Estimates for ideal, clean interfaces

- Sn(100) [I4$_{1}$/amd]/Pt$_{2}$Si(100) [I4/mmm] interface: ML-estimated r2SCAN+rVV10 work of separation 1.96 J m-2
- Fd-3m MgCu2(111) on Fm-3m ErAs(100): ML-estimated r2SCAN+rVV10 work of separation 1.96 J m-2
- Bi$_{2}$Ru$_{2}$O$_{7}$(111) [Fd-3m]/TiSe$_{2}$(0001) [P-3m1] interface: ML-estimated r2SCAN+rVV10 work of separation 0.87 J m-2
- I4/mmm WSi2(001) on Pm-3n V3Si(110): ML-estimated r2SCAN+rVV10 work of separation 4.96 J m-2